monoclinic TiPbO4 (space group P21/c, monoclinic)
functional: ML-r2SCAN+U and HSE06
frequency of the strongest IR mode: 270 1/cm

hexagonal Ba3Sb2Ge (space group P-62m, hexagonal)
functional: ML-r2SCAN+rVV10 and r2SCAN
frequency of the strongest IR mode: 124 1/cm

cubic Ta6Sr4O19 (space group I23, cubic)
functional: ML-r²SCAN
frequency of the strongest IR mode: 309 1/cm

triclinic BaCoS2O8 (space group P-1, triclinic)
functional: ML-r2SCAN+U and HSE06
frequency of the strongest IR mode: 1148 1/cm

orthorhombic SnCa3Te4 (space group Cmmm, orthorhombic)
functional: ML-r2SCAN+rVV10 and r2SCAN
frequency of the strongest IR mode: 124 1/cm

orthorhombic AlCeSe3 (space group Pnma, orthorhombic)
functional: ML-r2SCAN+U and PBEsol+U
frequency of the strongest IR mode: 193 1/cm

orthorhombic MnAg2SiS2Se2 (space group Fmm2, orthorhombic)
functional: ML-r²SCAN
frequency of the strongest IR mode: 450 1/cm

triclinic Ga2AlMg6S9F3 (space group P-1, triclinic)
functional: ML-r²SCAN
frequency of the strongest IR mode: 338 1/cm

orthorhombic VAlF5 (space group Immm, orthorhombic)
functional: ML-r2SCAN+U and HSE06
frequency of the strongest IR mode: 612 1/cm

RuOBr2 (space group Immm)
functional: ML-r2SCAN+rVV10 and HSE06
frequency of the strongest IR mode: 637 1/cm

monoclinic NaBaSF (space group Cm, monoclinic)
functional: ML-r²SCAN
frequency of the strongest IR mode: 189 1/cm

triclinic NiIrLaBaO6 (space group P1, triclinic)
functional: ML-r2SCAN+U and HSE06
frequency of the strongest IR mode: 495 1/cm

orthorhombic InLiTeSe (space group I212121, orthorhombic)
functional: ML-r2SCAN+rVV10 and r2SCAN
frequency of the strongest IR mode: 306 1/cm

monoclinic In2Ta2La3SbO15 (space group Pm, monoclinic)
functional: ML-r²SCAN
frequency of the strongest IR mode: 314 1/cm

trigonal zirconium tungstate (ZrW2O8) (space group P-3m1, trigonal)
functional: ML-r2SCAN+rVV10 and r2SCAN
frequency of the strongest IR mode: 742 1/cm

Ba9Sr6Zr10Ti5O45 (space group P222)
functional: ML-r²SCAN
frequency of the strongest IR mode: 162 1/cm

monoclinic FeCdCr2TeSeS3 (space group Cm, monoclinic)
functional: ML-r2SCAN+U and HSE06
frequency of the strongest IR mode: 304 1/cm

monoclinic Al3Na2CO8 (space group C2/c, monoclinic)
functional: ML-r²SCAN
frequency of the strongest IR mode: 1162 1/cm

orthorhombic Pt2WNiO6 (space group Cmmm, orthorhombic)
functional: ML-r2SCAN+U and HSE06
frequency of the strongest IR mode: 640 1/cm

orthorhombic YNiSO7H3 (space group Pnma, orthorhombic)
functional: ML-r2SCAN+U and HSE06
frequency of the strongest IR mode: 1567 1/cm

monoclinic CdMg4Te7Se10 (space group Cm, monoclinic)
functional: ML-r2SCAN+U and PBEsol+U
frequency of the strongest IR mode: 174 1/cm

monoclinic GaZnRaF7 (space group P2/c, monoclinic)
functional: ML-r²SCAN
frequency of the strongest IR mode: 430 1/cm

monoclinic CoBaN3 (space group C2/m, monoclinic)
functional: ML-r2SCAN and HSE06
frequency of the strongest IR mode: 1898 1/cm

rhombohedral Sc2NiO4 (space group R-3m, rhombohedral)
functional: ML-r²SCAN
frequency of the strongest IR mode: 354 1/cm

orthorhombic Mg2NaF5 (space group Cmcm, orthorhombic)
functional: ML-r²SCAN
frequency of the strongest IR mode: 468 1/cm

monoclinic CoNiF5 (space group C2/c, monoclinic)
functional: ML-r2SCAN+U and HSE06
frequency of the strongest IR mode: 549 1/cm

cubic PbNbCl4 (space group P-43m, cubic)
functional: ML-r2SCAN and HSE06
frequency of the strongest IR mode: 252 1/cm

hexagonal rubidium magnesium fluoride (RbMgF3) (space group P63/mmc, hexagonal)
functional: ML-r2SCAN+rVV10 and r2SCAN
frequency of the strongest IR mode: 404 1/cm

monoclinic Sn3Zn9Ti2Ba5N16 (space group Cm, monoclinic)
functional: ML-r²SCAN
frequency of the strongest IR mode: 530 1/cm

orthorhombic Ag2CuGa3Zn2Se8 (space group Cmcm, orthorhombic)
functional: ML-r2SCAN+rVV10 and r2SCAN
frequency of the strongest IR mode: 225 1/cm

tetragonal HgSr7Te7 (space group P4/nmm, tetragonal)
functional: ML-r²SCAN
frequency of the strongest IR mode: 97 1/cm

rhombohedral Ga2Mg3S6 (space group R3, rhombohedral)
functional: ML-r²SCAN
frequency of the strongest IR mode: 345 1/cm